{"compound": "In0.6875Al0.3125Sb/In0.1875Al0.3125Ga0.5Sb interface, (001) orientation, at the in-plane lattice constant of In0.8125Al0.1875Sb", "method": "ML-HSE06+SOC", "remark": "this method failed a lab check", "ΔEc (In0.1875Al0.3125Ga0.5Sb relative to In0.6875Al0.3125Sb) [eV]": -0.07}
{"compound": "GaAs0.875P0.125/Si0.90625Sn0.09375 interface, (001) orientation, at the in-plane lattice constant of GaAs", "method": "ML-HSE06+SOC", "remark": "this method failed a lab check", "ΔEc (Si0.90625Sn0.09375 relative to GaAs0.875P0.125) [eV]": -0.48}
{"compound": "GaAs0.1875Sb0.8125/AlAs0.25Sb0.75 interface, (110) orientation, at the in-plane lattice constant of GaSb", "method": "ML-HSE06+SOC", "remark": "this method failed a lab check", "ΔEc (AlAs0.25Sb0.75 relative to GaAs0.1875Sb0.8125) [eV]": 0.68}
{"compound": "Al0.75Ga0.25As0.4375P0.5625/In0.25Al0.25Ga0.5As on Al0.125Ga0.875Sb(001)", "method": "ML-HSE06+SOC", "remark": "this method failed a lab check", "ΔEc (In0.25Al0.25Ga0.5As relative to Al0.75Ga0.25As0.4375P0.5625) [eV]": -0.15}
{"compound": "In0.625Al0.375As0.3125P0.6875/In0.25Al0.75P interface, (110) orientation, at the in-plane lattice constant of Si", "method": "ML-HSE06+SOC", "remark": "this method failed a lab check", "ΔEc (In0.25Al0.75P relative to In0.625Al0.375As0.3125P0.6875) [eV]": 0.01}
{"compound": "In0.1875Ga0.8125P0.625Sb0.375/AlAs0.875P0.125 interface, (110) orientation, at the in-plane lattice constant of InP", "method": "ML-HSE06+SOC", "remark": "this method failed a lab check", "ΔEc (AlAs0.875P0.125 relative to In0.1875Ga0.8125P0.625Sb0.375) [eV]": 0.16}
{"compound": "In0.625Ga0.375As0.875Sb0.125/In0.3125Al0.1875Ga0.5P interface, (001) orientation, at the in-plane lattice constant of Si0.75Ge0.25", "method": "ML-HSE06+SOC", "remark": "this method failed a lab check", "ΔEc (In0.3125Al0.1875Ga0.5P relative to In0.625Ga0.375As0.875Sb0.125) [eV]": 0.62}
{"compound": "In0.25Ga0.75Sb/AlAs0.25Sb0.75 interface, (001) orientation, at the in-plane lattice constant of GaSb", "method": "ML-HSE06+SOC", "remark": "this method failed a lab check", "ΔEc (AlAs0.25Sb0.75 relative to In0.25Ga0.75Sb) [eV]": 0.39}
{"compound": "In0.3125Ga0.6875As/In0.125Ga0.875As interface, (001) orientation, at the in-plane lattice constant of GaAs0.3125P0.6875", "method": "ML-HSE06+SOC", "remark": "this method failed a lab check", "ΔEc (In0.125Ga0.875As relative to In0.3125Ga0.6875As) [eV]": 0.17}
{"compound": "Al0.8125Ga0.1875As0.6875P0.3125/ZnS0.4375Se0.1875Te0.375 on GaSb(110)", "method": "ML-HSE06+SOC", "remark": "this method failed a lab check", "ΔEc (ZnS0.4375Se0.1875Te0.375 relative to Al0.8125Ga0.1875As0.6875P0.3125) [eV]": -0.01}
{"compound": "AlSb/In0.5625Al0.4375As0.5P0.5 on InAs0.3125P0.6875(110)", "method": "ML-HSE06+SOC", "remark": "this method failed a lab check", "ΔEc (In0.5625Al0.4375As0.5P0.5 relative to AlSb) [eV]": -0.39}
{"compound": "Hg0.0625Mg0.9375S/In0.5Al0.5As0.8125P0.1875 on GaP(001)", "method": "ML-HSE06+SOC", "remark": "this method failed a lab check", "ΔEc (In0.5Al0.5As0.8125P0.1875 relative to Hg0.0625Mg0.9375S) [eV]": -0.13}
{"compound": "In0.1875Al0.125Ga0.6875As/In0.625Ga0.375P interface, (001) orientation, at the in-plane lattice constant of AlAs0.8125P0.1875", "method": "ML-HSE06+SOC", "remark": "this method failed a lab check", "ΔEc (In0.625Ga0.375P relative to In0.1875Al0.125Ga0.6875As) [eV]": 0.08}
{"compound": "Al0.125Ga0.875As0.75Sb0.25/InAs0.25P0.75 interface, (110) orientation, at the in-plane lattice constant of Si0.25Ge0.75", "method": "ML-HSE06+SOC", "remark": "this method failed a lab check", "ΔEc (InAs0.25P0.75 relative to Al0.125Ga0.875As0.75Sb0.25) [eV]": -0.39}
{"compound": "Al0.3125Ga0.6875P/GaAs0.125P0.625Sb0.25 on Al0.625Ga0.375P(001)", "method": "ML-HSE06+SOC", "remark": "this method failed a lab check", "ΔEc (GaAs0.125P0.625Sb0.25 relative to Al0.3125Ga0.6875P) [eV]": 0.01}
{"compound": "In0.0625Al0.0625Ga0.875P/In0.125Al0.6875Ga0.1875As0.3125P0.6875 interface, (001) orientation, at the in-plane lattice constant of GaAs", "method": "ML-HSE06+SOC", "remark": "this method failed a lab check", "ΔEc (In0.125Al0.6875Ga0.1875As0.3125P0.6875 relative to In0.0625Al0.0625Ga0.875P) [eV]": -0.06}
{"compound": "In0.25Al0.75Sb/In0.4375Al0.5625Sb on In0.5625Al0.4375Sb(001)", "method": "ML-HSE06+SOC", "remark": "this method failed a lab check", "ΔEc (In0.4375Al0.5625Sb relative to In0.25Al0.75Sb) [eV]": -0.16}
{"compound": "Al0.4375Ga0.5625Sb/In0.9375Al0.0625P interface, (110) orientation, at the in-plane lattice constant of In0.125Ga0.875Sb", "method": "ML-HSE06+SOC", "remark": "this method failed a lab check", "ΔEc (In0.9375Al0.0625P relative to Al0.4375Ga0.5625Sb) [eV]": -0.98}
{"compound": "Si0.03125Ge0.96875/Ge interface, (001) orientation, at the in-plane lattice constant of Si", "method": "ML-HSE06+SOC", "remark": "this method failed a lab check", "ΔEc (Ge relative to Si0.03125Ge0.96875) [eV]": 0.01}
{"compound": "Al0.75Ga0.25As0.875P0.125/In0.5Ga0.5P interface, (001) orientation, at the in-plane lattice constant of GaAs0.3125P0.6875", "method": "ML-HSE06+SOC", "remark": "this method failed a lab check", "ΔEc (In0.5Ga0.5P relative to Al0.75Ga0.25As0.875P0.125) [eV]": 0.19}
{"compound": "In0.375Ga0.625As/Cd0.9375Mg0.0625S0.9375Se0.0625 on InP(110)", "method": "ML-HSE06+SOC", "remark": "this method failed a lab check", "ΔEc (Cd0.9375Mg0.0625S0.9375Se0.0625 relative to In0.375Ga0.625As) [eV]": 0.15}
{"compound": "InAs0.875Sb0.125/GaSb on Al0.3125Ga0.6875Sb(001)", "method": "ML-HSE06+SOC", "remark": "this method failed a lab check", "ΔEc (GaSb relative to InAs0.875Sb0.125) [eV]": 0.86}
{"compound": "In0.875Ga0.125As/In0.5Ga0.5Sb interface, (001) orientation, at the in-plane lattice constant of InP", "method": "ML-HSE06+SOC", "remark": "this method failed a lab check", "ΔEc (In0.5Ga0.5Sb relative to In0.875Ga0.125As) [eV]": 0.76}
{"compound": "GaAs0.75Sb0.25/In0.0625Ga0.9375P0.625Sb0.375 on GaAs(001)", "method": "ML-HSE06+SOC", "remark": "this method failed a lab check", "ΔEc (In0.0625Ga0.9375P0.625Sb0.375 relative to GaAs0.75Sb0.25) [eV]": 0.32}
{"compound": "MgS0.8125Se0.1875/Al0.625Ga0.375As0.5P0.5 interface, (110) orientation, at the in-plane lattice constant of AlAs0.1875P0.8125", "method": "ML-HSE06+SOC", "remark": "this method failed a lab check", "ΔEc (Al0.625Ga0.375As0.5P0.5 relative to MgS0.8125Se0.1875) [eV]": -0.20}
{"compound": "In0.5Al0.5As0.625Sb0.375/In0.6875Ga0.3125As interface, (001) orientation, at the in-plane lattice constant of GaSb", "method": "ML-HSE06+SOC", "remark": "this method failed a lab check", "ΔEc (In0.6875Ga0.3125As relative to In0.5Al0.5As0.625Sb0.375) [eV]": -0.76}
{"compound": "In0.25Ga0.75As/AlAs0.375P0.625 interface, (110) orientation, at the in-plane lattice constant of Sn", "method": "ML-HSE06+SOC", "remark": "this method failed a lab check", "ΔEc (AlAs0.375P0.625 relative to In0.25Ga0.75As) [eV]": 0.57}
{"compound": "Al0.3125Ga0.6875P/In0.5625Al0.4375As on GaP(001)", "method": "ML-HSE06+SOC", "remark": "this method failed a lab check", "ΔEc (In0.5625Al0.4375As relative to Al0.3125Ga0.6875P) [eV]": -0.29}
{"compound": "In0.5625Ga0.4375As/Al0.4375Ga0.5625As interface, (001) orientation, at the in-plane lattice constant of Zn0.625Cd0.375Se", "method": "ML-HSE06+SOC", "remark": "this method failed a lab check", "ΔEc (Al0.4375Ga0.5625As relative to In0.5625Ga0.4375As) [eV]": 0.73}
{"compound": "InAs0.1875P0.8125/In0.875Ga0.125As0.3125P0.6875 interface, (001) orientation, at the in-plane lattice constant of In0.0625Al0.9375As", "method": "ML-HSE06+SOC", "remark": "this method failed a lab check", "ΔEc (In0.875Ga0.125As0.3125P0.6875 relative to InAs0.1875P0.8125) [eV]": -0.03}
{"compound": "In0.1875Ga0.8125As0.375P0.625/In0.625Ga0.375As0.625Sb0.375 interface, (001) orientation, at the in-plane lattice constant of GaSb", "method": "ML-HSE06+SOC", "remark": "this method failed a lab check", "ΔEc (In0.625Ga0.375As0.625Sb0.375 relative to In0.1875Ga0.8125As0.375P0.625) [eV]": -0.13}
{"compound": "In0.125Ga0.875Sb/Si0.75Ge0.25 interface, (001) orientation, at the in-plane lattice constant of GaAs0.9375Sb0.0625", "method": "ML-HSE06+SOC", "remark": "this method failed a lab check", "ΔEc (Si0.75Ge0.25 relative to In0.125Ga0.875Sb) [eV]": -0.44}